Surrogate-model predictions

Q: What does ML-predicted DFT (r2SCAN) give for Cl migration by the vacancy mechanism in TiO2 in I41/amd (anatase, on O's site, paired with a vacancy of O, charge +1)?
A: The migration barrier is 2.7 eV.

Task: estimate the surrogate DFT (r2SCAN) result for interstitial Si diffusion in zinc blende aluminum arsenide (singly positive).
Answer: migration barrier 1.01 eV